Compound & Space group & System & Theory & Remark & Result \\
\hline
In2Ti2O7 & C2/m & V on In's site & ML-DD-RSH-CAM & further charges may be stable & acceptor ionization energy (0/−) 4.6 eV \\
BaPdSi & Pnma & (101) facet & ML-r2SCAN meta-GGA & - & ΔE_C* (r2SCAN) 3.0 eV \\
non-crystalline B0.89Sc0.11O1.5 & - & - & ML-r2SCAN meta-GGA & a learned potential made the glass & static dielectric constant ε0 4.7 \\
TlSbO2 & R-3m & (01-12) surface, from the bulk band edges & ML-r2SCAN+rVV10 & - & ionization potential 4.5 eV \\
ScCu6In6 & Immm & - & ML-r2SCAN meta-GGA & - & bulk modulus K 100 GPa \\
SrO(100)/MoSe2(0001) & - & - & ML-r2SCAN+rVV10 & this method failed a lab check & ideal work of separation 0.4 J/m² \\
amorphous SiO2/HfO2 with an oxide layer of 75% V and 25% Te & - & - & ML-r2SCAN meta-GGA & a learned potential made the glass; this method failed a lab check; the HfO2 is largely crystalline & threshold voltage shift -0.47 V \\
Sr20Ag33 & C2/m & (13-3) facet & ML-r2SCAN meta-GGA & - & E_vac − EF 2.8 eV \\
TaNb3Se4O22 & P4212 & - & ML-r2SCAN+D4 & - & bulk modulus K 64 GPa \\
Pd6Cu2Ga & Fmmm & - & ML-r2SCAN meta-GGA & - & modulus of elasticity in shear 50 GPa \\
InxGa1−xAs (x = 0.1875)/In0.25Al0.75As0.5P0.5 heterojunction, coherently strained to (001)-oriented AlP0.1875Sb0.8125 & - & - & ML-HSE06 + SOC & this method failed a lab check & valence band lineup (In0.1875Ga0.8125As measured from In0.25Al0.75As0.5P0.5) 0.5 eV \\
amorphous Si55P45 oxide & - & - & ML-r2SCAN+rVV10 & a learned potential made the glass & energy of formation -2.6 eV atom⁻¹ \\